A fitted model's guesses (not first-principles results):

With ML-r2SCAN, we obtain for amorphous Fe0.61La0.11B0.28 alloy (remark: a learned potential made the glass) a density of 6.81 g/cm3.
With ML-r2SCAN+rVV10, we obtain for a monoclinic Pt6Si5(001)/cubic Cu3Au(100) junction (remark: this method failed a lab check) a separation work of 3.44 J m⁻².